Surrogate-model predictions

{"formula": "θ-Al2O3", "sg": "C2/m", "case": "Ga on O's site next to Nb on Al's site", "xc": "ML-estimated HSE06 hybrid DFT", "binding energy (positive if they attract) (between neutral defects) [eV]": 2.43}
{"formula": "aluminum nitride (AlN)", "case": "oxygen-on-nitrogen substitution adjacent to a zirconium-on-aluminum substitution", "xc": "estimated HSE06 hybrid DFT", "binding energy (positive if they attract) (O_N(-1) + Zr_Al(0) → O_N–Zr_Al(-1)) [eV]": 1.57}
{"formula": "wurtzite GaN", "sg": "P63mc", "case": "Ba on Ga's site next to a vacancy of Ga", "xc": "ML-estimated HSE06 hybrid DFT", "binding energy (positive if they attract) (Ba_Ga(0) + v_Ga(+1) → Ba_Ga–v_Ga(+1)) [eV]": 3.01}
{"formula": "carbon (C)", "sg": "Fd3̄m, #227", "case": "substitutional silver dopant adjacent to an interstitial hydrogen atom", "xc": "estimated HSE06 hybrid DFT", "binding energy (positive if they attract) (Ag_C(0) + H_i(0) → Ag_C–H_i(0)) [eV]": 3.53}
{"formula": "rhombohedral perovskite lanthanum aluminate", "case": "arsenic-on-lanthanum substitution adjacent to a lutetium-on-aluminum substitution", "xc": "ML-HSE06 hybrid DFT", "binding energy (positive if they attract) (As_La(0) + Lu_Al(0) → As_La–Lu_Al(0)) [eV]": 0.46}
{"formula": "3C-silicon carbide", "case": "aluminum-on-silicon substitution adjacent to a niobium-on-silicon substitution", "xc": "ML-estimated HSE06 hybrid DFT", "binding energy (positive if they attract) (Al_Si(-1) + Nb_Si(+1) → Al_Si–Nb_Si(0)) [eV]": 0.56}
{"formula": "m-hafnium oxide", "case": "arsenic-on-hafnium substitution adjacent to a strontium-on-hafnium substitution", "xc": "ML-estimated HSE06 hybrid DFT", "binding energy (positive if they attract) (As_Hf(+1) + Sr_Hf(0) → As_Hf–Sr_Hf(+1)) [eV]": 1.02}
{"formula": "monoclinic ZrO2", "sg": "P21/c", "case": "vacancy of O next to interstitial Be", "xc": "estimated HSE06 hybrid DFT", "binding energy (positive if they attract) (v_O(+2) + Be_i(+2) → v_O–Be_i(+4)) [eV]": -0.53}